# Surrogate-model predictions for known or invented materials (not first-principles results)

| compound | space group | system | theory | work function Φ [eV] |
|---|---|---|---|---|
| SrPdAg5 | P4/mmm | (101) surface | ML-r2SCAN meta-GGA | 3.15 |
| YPdAl3 | P21/m | (120) surface | ML-r2SCAN meta-GGA | 4.01 |